Machine-learning estimates for materials that may not exist (not simulated directly).

Calculations on monoclinic YSbSe<sub>3</sub> (space group P2<sub>1</sub>/m, no. 11) with ML-r2SCAN+rVV10 yield a bulk modulus of 31 GPa.